* NaPtGa2 (I4mm): ML-r²SCAN resistivity–mean free path product (ρλ) 16.3 ×10⁻¹⁶ Ω m²
* rhombohedral B$_{3}$Mg$_{2}$Pt$_{18}$Se$_{3}$Sr$_{4}$ (R-3m): ML-r²SCAN resistivity–mean free path product (ρλ) 28.0 ×10⁻¹⁶ Ω m²
* tetragonal La$_{2}$Ni$_{4}$Al$_{3}$Au intermetallic (P-4m2): ML-r²SCAN resistivity–mean free path product (ρλ) 12.7 ×10⁻¹⁶ Ω m²
* Mg3NbCo8 (P3m1): ML-r²SCAN resistivity–mean free path product (ρλ) 12.9 ×10⁻¹⁶ Ω m²
* orthorhombic Ca$_{4}$P (calcium phosphide) (Fdd2): ML-r²SCAN+rVV10 resistivity–mean free path product (ρλ) 98 ×10⁻¹⁶ Ω m²
* tetragonal NbCo$_{8}$ intermetallic (I4/mmm): ML-r²SCAN resistivity–mean free path product (ρλ) 11.6 ×10⁻¹⁶ Ω m²
* orthorhombic Al$_{3}$InRa$_{2}$Ti$_{2}$Y$_{2}$Zr$_{13}$ (Amm2): ML-r²SCAN resistivity–mean free path product (ρλ) 29.5 ×10⁻¹⁶ Ω m²
* orthorhombic CaAg$_{3}$Al$_{2}$ intermetallic (Cmmm): ML-r²SCAN resistivity–mean free path product (ρλ) 13.3 ×10⁻¹⁶ Ω m²